MgSrSi2Se6 (space group C2/c), (010) surface; ML-r2SCAN meta-GGA; predicted band gap at the surface 1.95 eV
Cr7(PO4)6 (space group P-1), (010) surface; ML-r2SCAN+U; predicted band gap at the surface 0.47 eV